crystal  symmetry  theory  electron eff. mass (ab plane) [m0]
FeScMoO$_{6}$  P$\bar{3}$1c, #163  ML-r²SCAN  2.12
LiTlMo$_{2}$S$_{8}$  P$\bar{3}$m1, #164  ML-r²SCAN  1.03